Estimates for ideal, clean interfaces

Calculations on P63/mmc Mg(0001) on R-3m TlBiS2(01-12) with surrogate r2SCAN+rVV10 (remark: this method failed a lab check: work of separation) yield a work of separation of 0.98 J/m². Calculations on Fm-3m Rh2P(110) on Cmcm Pd3Te2(010) with surrogate r2SCAN+rVV10 yield a work of separation of 2.34 J/m². Calculations on an orthorhombic strontium bismuth tantalate (100)/tetragonal barium titanate (100) junction with surrogate r2SCAN+rVV10 yield a work of separation of 1.66 J/m². With surrogate r2SCAN+rVV10, we obtain for a tetragonal ditantalum boride (001)/tetragonal InPS<sub>4</sub> (100) junction (remark: this method failed a lab check: work of separation) a work of separation of 2.58 J/m². With surrogate r2SCAN+rVV10, we obtain for P4/mbm Mo3B2(110) on I-42d CuInSe2(101) (remark: this method failed a lab check: work of separation) a work of separation of 2.77 J/m². Calculations on a FeB-type zirconium monogermanide (001)/cubic gallium arsenide (111)B junction with surrogate r2SCAN+rVV10 (remark: this method failed a lab check: work of separation) yield a work of separation of 1.7 J/m². Calculations on a cubic xenon (110)/cubic tin telluride (110) junction with surrogate r2SCAN+rVV10 yield a work of separation of 0.2 J/m². Calculations on a B2 PrHg (110)/tetragonal niobium tetratelluride (100) junction with surrogate r2SCAN+rVV10 yield a work of separation of 1.46 J/m². With surrogate r2SCAN+rVV10, we obtain for a trigonal Hf<sub>2</sub>N<sub>2</sub>S (0001)/rhombohedral Ba<sub>3</sub>Nb<sub>2</sub>O<sub>8</sub> (0001) junction a work of separation of 0.45 J/m². Calculations on an orthorhombic zirconium monosilicide (001)/trigonal thulium oxysulfide (0001) junction with surrogate r2SCAN+rVV10 (remark: this method failed a lab check: work of separation) yield a work of separation of 1.85 J/m². Calculations on a tetragonal tribarium silicate (001)/orthorhombic LiC (011) junction with surrogate r2SCAN+rVV10 yield a work of separation of 0.6 J/m². With surrogate r2SCAN+rVV10, we obtain for a face-centered cubic platinum (111)/hexagonal Ba<sub>4</sub>Ta<sub>2</sub>O<sub>9</sub> (0001) junction (remark: this method failed a lab check: work of separation) a work of separation of 0.65 J/m². Calculations on a cubic LaPt<sub>2</sub> (111)/cubic HfRu (100) junction with surrogate r2SCAN+rVV10 yield a work of separation of 3.45 J/m². Calculations on a CsCl-type TbMg (110)/zircon-type hafnium silicate (101) junction with surrogate r2SCAN+rVV10 (remark: this method failed a lab check: work of separation) yield a work of separation of 1.89 J/m². With surrogate r2SCAN+rVV10, we obtain for a cubic carbon (100)/monoclinic scandium tantalate (110) junction a work of separation of 1.31 J/m². With surrogate r2SCAN+rVV10, we obtain for Zn(0001) on MgWO4(010) (wolframite structure) (remark: this method failed a lab check: a work of adhesion's change between two substrates) a work of separation of 0.36 J/m².